These calculated values have been blurred a little, so none is exact

V_Sn–F_O in cassiterite (SnO2) was studied in approximate HSE06 (remark: F_O–v_Sn(+2) can rearrange into a lower defect; the host may rearrange around F_O–v_Sn(+2); a lower state of F_O–v_Sn(+2) may be missing; the host may rearrange around F_O–v_Sn(+1); F_O–v_Sn can rearrange into a lower defect), where its (2+/+) CTL above the VBM equals 1.06 eV.
Within approximate HSE06, Be on Ga's site next to Ca on Ga's site in wurtzite GaN (space group P63mc) is found to have a binding energy of the complex (E_F at midgap, energy released on pairing) of -0.31 eV.
C_i–S_C in 4H-SiC (space group P63mc, no. 186) was studied in approximate HSE06 (remark: S_C–C_i(0) has rearranged away from the named sites), where its (+/0) CTL above the VBM equals 1.56 eV.
Within approximate HSE06, v_Ge–Si_Ge in argutite (GeO2) (remark: Si_Ge–v_Ge can rearrange into a lower defect; v_Ge can rearrange into a lower defect) is found to have a binding energy of the complex (Si_Ge× + v_Ge′′ → (Si_Ge-v_Ge)′′, energy released on pairing) of -0.07 eV.
H_i–Nb_Hf in monoclinic HfO2 (space group P21/c, no. 14) was studied in approximate HSE06, where its (+/0) CTL above the VBM equals 3.34 eV.
Within approximate HSE06, Mg_Al–Hf_Al in wurtzite AlN is found to have a binding energy of the complex (Hf_Al• + Mg_Al× → (Hf_Al-Mg_Al)•, energy released on pairing) of 0.32 eV.
Within approximate HSE06, Hf on Al's site next to La on Al's site in α-Al2O3 (space group R-3c) is found to have a binding energy of the complex (E_F at midgap, energy released on pairing) of 0.59 eV.
Within approximate HSE06, B_Si–As_Si in alpha-quartz SiO2 is found to have a (+/0) CTL above the VBM of 0.45 eV.
Within approximate HSE06, Y on Zr's site next to a vacancy of O in HfZrO4 (space group Pc) (an ordered alloy) is found to have a binding energy of the complex (E_F at the CBM, energy released on pairing) of -0.2 eV.
Within approximate HSE06, H_i–N_O in cubic Sc2O3 (space group Ia-3, no. 206) is found to have a binding energy of the complex (N_O′ + H_i′ → (N_O-H_i)′′, energy released on pairing) of -0.33 eV.
V_O–Si_Ga in beta-Ga2O3 (space group C2/m, no. 12) was studied in approximate HSE06 (remark: Si_Ga–v_O(+3) has rearranged away from the named sites), where its binding energy of the complex (E_F at midgap, energy released on pairing) equals -0.18 eV.
H_i–Zn_Cu in cuprite (Cu2O) was studied in approximate HSE06, where its binding energy of the complex (Zn_Cu× + H_i× → (Zn_Cu-H_i)×, energy released on pairing) equals 1.23 eV.